Properties predicted by machine learning for materials that may not exist (not first-principles results).

ML-DFT (r2SCAN) run on Mg₄FeAu₂ (R3̄m) (remark: probably metallic, and in good metals electrons carry most of the heat) finished: minimal lattice thermal conductivity (k_min) = 0.64 W/(m·K)
ML-hybrid DFT (HSE06) run on Al₁₇O₂₁N₃ (P1) finished: predicted Eg^dir = 5.9 eV
ML-DFT (r2SCAN) run on GeTa₄Nb₄ (I4/mmm) finished: stiffness coefficient c66 = 55 GPa
ML-r²SCAN+rVV10 run on Sc₆P₃OS₂ (C2/m) finished: rms band velocity at the Fermi level = 5.4 ×10⁵ m/s
ML-DFT (r2SCAN) run on Na₃Ca₂BiO₆ (Fddd) finished: average energy of the polar longitudinal-optic modes = 59 meV
ML-r²SCAN+rVV10 shifted to the HSE06 gap run on RbK₂Au₃Bi₂ (P2₁/c) finished: birefringence in the long-wavelength limit = 0.3
ML-DFT (r2SCAN) run on TiIr₄Cr₂Sn (P3̄m1) finished: predicted electronic band gap Eg with SOC included = 0.0 eV
ML-r²SCAN+rVV10 run on Fm-3m TiN(100) on I-43d Bi4Ge3O12(100) finished: interfacial dipole = -2.1 eV